Surrogate-model predictions for known or invented materials (not calculations).

Calculations on a (001)-oriented Ca2Se4Ti surface [Pbca, no. 61] (from the bulk band edges) with ML-HSE06 hybrid DFT yield an ionization energy of 5.15 eV.

Calculations on Co2Pt3V3 [Pmmm, no. 47] with ML-r2SCAN meta-GGA yield a bulk modulus of 202 GPa.

With ML-r2SCAN meta-GGA, we obtain for the La_Al + Al_La antisite pair in AlLaO6SrTc [Pmma, no. 51] (charge: 0) an energy to exchange two nearby atoms of 5.04 eV.

Calculations on a (101)-oriented AlCuV2 surface [P4/mmm, no. 123] with ML-r2SCAN meta-GGA yield a work function of 4.16 eV.